A fitted model's guesses for materials that may not exist (not calculations)

amorphous Si56Sr44 oxynitride with 24% N by an ML model of a learned potential -> mass density 3.56 g/cm3